amorphous BaMoNb (atomic ratio Ba:Mo:Nb = 62:26:12) by ML-r²SCAN (remark: a learned potential made the glass) => density (d) 4.97 g/cm^3
amorphous Si76Zn17Ca7 oxide by ML-r2SCAN+rVV10 (remark: a learned potential made the glass) => density (d) 2.65 g/cm^3
amorphous Ti–Zn–Nb–O (21.1 at.% Ti, 9.6 at.% Zn, 5 at.% Nb and 64.3 at.% O) by ML-r2SCAN+rVV10 (remark: a learned potential made the glass) => density (d) 4.45 g/cm^3
amorphous La33Ge25Ti21Fe21 oxide by ML-r2SCAN+rVV10 (remark: a learned potential made the glass) => density (d) 5.16 g/cm^3
amorphous Si30Sb8Ti62 by ML-r2SCAN+rVV10 (remark: a learned potential made the glass) => density (d) 4.61 g/cm^3
amorphous Ga6In11Se83 by ML-r2SCAN+rVV10 (remark: a learned potential made the glass) => density (d) 4.67 g/cm^3
amorphous Al87Ti9Ta4 oxide by ML-r2SCAN+rVV10 (remark: a learned potential made the glass) => density (d) 3.57 g/cm^3
amorphous Si–P–Ti–Al–O (17.9 at.% Si, 7.5 at.% P, 3.9 at.% Ti, 3.3 at.% Al and 67.4 at.% O) by ML-r2SCAN+rVV10 (remark: a learned potential made the glass) => density (d) 2.43 g/cm^3